Machine-learning estimates, not calculations

With ML-HSE06, we obtain for Lu at a Hf site next to a Hf_i interstitial in monoclinic HfO2 (P21/c) (remark: shallow levels aren't counted) a location of ε(+2/+1) above the valence band edge of 4.03 eV.